A fitted model's guesses for possibly hypothetical materials (not simulated directly)

compound & space group & functional & maximum e$_{31}$,f of a clamped film [C m⁻²] \\
\hline
CsCu2NbTe4 & Pna21 & ML-r2SCAN+rVV10 and r2SCAN & 0.109 \\
Ge$_3$O$_2$(SeO$_3$) & No. 36 & ML-r2SCAN+rVV10 and r2SCAN & 0.254 \\
Pr$_3$Si$_2$O$_7$Cl$_3$ & No. 4 & ML-DFT-r2SCAN & 0.40 \\
AgAlSiS$_4$ & No. 82 & ML-r2SCAN+rVV10 and r2SCAN & 0.263 \\
Al2AsP & R3m & ML-r2SCAN+rVV10 and r2SCAN & 0.037 \\
tetragonal Ag2ScAlSe4 & I-4 & ML-r2SCAN+rVV10 and r2SCAN & 0.352 \\
Ag$_2$ZnSiSe$_2$S$_2$ & No. 5 & ML-DFT-r2SCAN & 0.355 \\
Ag2MgSiSe2S2 & C2 & ML-DFT-r2SCAN & 0.38 \\
Mg$_2$CoGeSe$_4$ & No. 7 & ML-r2SCAN and HSE06 & 0.238 \\
K$_3$V$_5$O$_{14}$ & No. 157 & ML-DFT-r2SCAN & 0.47 \\
VScInF$_6$ & No. 149 & ML-r2SCAN+U and HSE06 & 0.136 \\
Ca(OH)Br & No. 186 & ML-r2SCAN+rVV10 and r2SCAN & 0.38 \\
Ge$_2$H$_6$KN$_4$O$_4$Nb & No. 43 & ML-r2SCAN+rVV10 and r2SCAN & 0.152 \\
HfAl$_4$SiSe$_{12}$ & No. 122 & ML-r2SCAN+rVV10 and r2SCAN & 0.198 \\
AgGaSiSe$_4$ & No. 82 & ML-r2SCAN+rVV10 and r2SCAN & 0.183 \\
MgSrS2 & Pmn21 & ML-DFT-r2SCAN & 0.50 \\
CaZnSnAs$_2$ & No. 36 & ML-DFT-r2SCAN & 0.69 \\
K$_2$BeGeSe$_4$ & No. 82 & ML-r2SCAN+rVV10 and r2SCAN & 0.53 \\
Ag3SiF7 & Cm & ML-PBEsol+U & 1.22 \\
Ra3Ga3NbSi2O14 & P321 & ML-DFT-r2SCAN & 0.65 \\
Sr2Fe2TeBrO8 & P1 & ML-r2SCAN+U and HSE06 & 0.89 \\
Cu2MgSiY2S2 & C2 & ML-DFT-r2SCAN & 0.57 \\
Sr$_4$BiO$_7$ & No. 4 & ML-r2SCAN and HSE06 & 0.268 \\
Fr$_3$TaGaAu$_4$ & No. 186 & ML-DFT-r2SCAN & 0.134 \\
Ba$_4$MgCdAs$_4$ & No. 1 & ML-DFT-r2SCAN & 0.57 \\
Ag$_3$TaTe$_2$S$_2$ & No. 35 & ML-r2SCAN+rVV10 and r2SCAN & 0.124 \\
Sc$_2$(SeO$_3$)$_3$·3H$_2$O & No. 161 & ML-DFT-r2SCAN & 0.243 \\
NaBaAs & No. 189 & ML-r2SCAN+rVV10 and r2SCAN & 0.151 \\
ZnAl$_2$Si$_2$O$_8$ & No. 4 & ML-DFT-r2SCAN & 0.215 \\
Ag$_3$P$_4$ & No. 43 & ML-DFT-r2SCAN & 0.232 \\
La$_2$SnS$_4$ & No. 122 & ML-r2SCAN+rVV10 and r2SCAN & 1.21 \\